Predictions of a model fitted to DFT for possibly hypothetical materials (not calculations):

ML-r2SCAN + spin-orbit coupling gives Ca4Ta2O9 [P63/m] a conduction spin splitting of 0.0 meV.

ML-r2SCAN predicts that Y3As2CuIn3 [P-62m] has a width of hyperbolic range of 0.000 eV.